Surrogate-model predictions

Compound	Symmetry	System	Method	Result
2H-MoS2	-	Zn_Mo–I_S	estimated HSE06	binding energy Eb for I_S⁺ + Zn_Mo⁻ -> (I_S–Zn_Mo)⁰ (positive if bound) 0.94 eV
cubic BN	-	H_i–Mo_B	ML-predicted HSE06	binding energy Eb for Mo_B³⁺ + H_i⁺ -> (Mo_B–H_i)⁴⁺ (positive if bound) -1.41 eV
beta-Ga2O3	C2/m, No. 12	La_Ga–Hf_Ga	ML-HSE06	binding energy Eb for Hf_Ga⁺ + La_Ga⁺ -> (Hf_Ga–La_Ga)²⁺ (positive if bound) -0.13 eV
rutile TiO2	P42/mnm	Sc on Ti's site next to interstitial Cr	ML-estimated HSE06	binding energy Eb for Sc_Ti⁻ + Cr_i⁰ -> (Sc_Ti–Cr_i)⁻ (positive if bound) 0.16 eV
α-quartz SiO2	-	N_O–Ag_Si	estimated HSE06	binding energy Eb for Ag_Si²⁻ + N_O⁻ -> (Ag_Si–N_O)³⁻ (positive if bound) -0.41 eV
BAs	F-43m	Cu migration by the interstitial mechanism, zinc-blende, charge 0	ML-HSE06	migration barrier 1.05 eV
alpha-BeO	-	Na_i–Fe_i	estimated HSE06	binding energy Eb for Fermi level at the valence band maximum (positive if bound) -1.79 eV
diamond cubic Si	Fd-3m, No. 227	Na_i–Co_i	ML-HSE06	binding energy Eb for Fermi level at the valence band maximum (positive if bound) -0.28 eV